Approximate values from a learned model (not calculations).

[ML-r²SCAN+U] Ba2Cu3O5 (Pnna): energy separation to the next valence band of the same spin = 0.004 eV
[ML-r2SCAN] F7 Gd8 I1 O8 (#218): energy separation to the next valence band of the same spin = 0.004 eV
[ML-r2SCAN] Cu1 I1 O4 Tc1 (#2): energy separation to the next valence band of the same spin = 0.037 eV
[ML-r²SCAN+U] Fe1 H1 K3 O8 V2 (#2): energy separation to the next valence band of the same spin = 0.796 eV
[ML-r²SCAN+rVV10] Co1 Ni2 Rb2 S4 (#69): energy separation to the next valence band of the same spin = 0.090 eV
[ML-r²SCAN+U] Ca1 O9 P2 V1 Zn1 (#6): energy separation to the next valence band of the same spin = 0.018 eV
[ML-r2SCAN] As2 Mn2 Ra1 (#139): energy separation to the next valence band of the same spin = 0.057 eV
[ML-r²SCAN+U] Fe1 H6 N1 O8 V2 (#2): energy separation to the next valence band of the same spin = 0.026 eV